Estimated by a model fitted to DFT

{"formula": "LaZn5(10-10)/P(010) interface", "xc": "surrogate r²SCAN+rVV10", "remark": "this method failed a lab check: work of separation", "work of interfacial separation [J/m²]": 1.36}
{"formula": "Ti2GaN(0001)/K2Pt(110) interface", "xc": "surrogate r²SCAN+rVV10", "remark": "this method failed a lab check: work of separation", "work of interfacial separation [J/m²]": 1.98}
{"formula": "PtSe2(0001)/HfSe2(0001) interface", "xc": "surrogate r²SCAN+rVV10", "remark": "this method failed a lab check: work of separation", "work of interfacial separation [J/m²]": 0.34}
{"formula": "BaNb4O6(001)/cubic C(111) interface", "xc": "surrogate r²SCAN+rVV10", "remark": "this method failed a lab check: work of separation", "work of interfacial separation [J/m²]": 3.12}
{"formula": "Ni2Ge(100)/MgO(100) interface", "xc": "surrogate r²SCAN+rVV10", "remark": "this method failed a lab check: work of separation", "work of interfacial separation [J/m²]": 0.87}
{"formula": "AlSb(110)/HfSiO4(100) interface", "xc": "surrogate r²SCAN+rVV10", "work of interfacial separation [J/m²]": 1.05}
{"formula": "CdP2(100)/BiFeO3(11-20) interface", "xc": "surrogate r²SCAN+rVV10", "work of interfacial separation [J/m²]": 1}
{"formula": "Mg2Sn(110)/NaErS2(10-14) interface", "xc": "surrogate r²SCAN+rVV10", "work of interfacial separation [J/m²]": 0.64}